Calculated results with some random noise added

We ran approximate HSE06 on Ga on Ge's site next to S on Ge's site in diamond-cubic Ge (space group Fd-3m) and found that its complex binding energy for E_F = E_v + E_g/2 (> 0 is attractive) is 0.86 eV.